Compound & Functional & Remark & E-modulus [GPa] \\
\hline
glassy 34La$_2$O$_3$·58.2ZrO$_2$·7.8B$_2$O$_3$ & ML-r2SCAN+rVV10 & a learned potential made the glass & 97 \\
amorphous H29Hf37B20O14 at 2.318 g/cm³ & ML-r2SCAN+rVV10 & a learned potential made the glass & 180 \\
glassy Sb$_{34}$P$_{28}$Te$_{21}$Se$_{17}$ & ML-r2SCAN+rVV10 & a learned potential made the glass & 25 \\
amorphous Ni58W32Bi10 & ML-r²SCAN & a learned potential made the glass; the modulus is about 15% above a fully relaxed glass's & 124 \\
glassy Si$_{0.67}$Y$_{0.33}$O$_{0.842}$N$_{0.662}$ & ML-r2SCAN+rVV10 & a learned potential made the glass & 130 \\
glassy Ge$_{41}$Si$_{28}$Se$_{31}$ & ML-r2SCAN+rVV10 & a learned potential made the glass & 59 \\
glassy (In$_2$O$_3$)$_{0.455}$(SnO$_2$)$_{0.374}$(Ga$_2$O$_3$)$_{0.171}$ & ML-r2SCAN+rVV10 & a learned potential made the glass & 115 \\
glassy Ge$_{18}$Sb$_{27}$Te$_{16}$Se$_{39}$ & ML-r2SCAN+rVV10 & a learned potential made the glass & 22 \\
glassy 49.7SnO$_2$·44.4ZnO·5.8Ga$_2$O$_3$ & ML-r2SCAN+rVV10 & a learned potential made the glass & 117 \\
melt-quenched amorphous Co$_{56}$Zr$_{16}$Fe$_{14}$B$_{14}$ & ML-r²SCAN & a learned potential made the glass; the modulus is about 15% above a fully relaxed glass's & 148 \\
glassy (SnO$_2$)$_{0.639}$(Ga$_2$O$_3$)$_{0.231}$(In$_2$O$_3$)$_{0.129}$ & ML-r2SCAN+rVV10 & a learned potential made the glass & 125 \\
glassy 41.7Ga$_2$O$_3$·25In$_2$O$_3$·25MgO·8.3SnO$_2$ & ML-r2SCAN+rVV10 & a learned potential made the glass & 116 \\
glassy 33.3Bi$_2$O$_3$·29.3Sc$_2$O$_3$·22.8WO$_3$·14.6TeO$_2$ & ML-r2SCAN+rVV10 & a learned potential made the glass & 63 \\
melt-quenched amorphous Ti$_{55}$Co$_{17}$Mo$_{14}$B$_{14}$ & ML-r²SCAN & a learned potential made the glass; the modulus is about 15% above a fully relaxed glass's & 128 \\
amorphous Si53Ni33Zr14 oxide & ML-r2SCAN+rVV10 & a learned potential made the glass & 78 \\
amorphous Sb73Ga3Si19S5 & ML-r2SCAN+rVV10 & a learned potential made the glass & 39 \\